A fitted model's guesses for materials that may not exist.

Calculations on barium tungstate (I41/amd) with ML-HSE yield a high-frequency dielectric constant of 2.77. Calculations on HgPd4 (C2/m) with ML-r²SCAN yield a bulk modulus B of 159 GPa.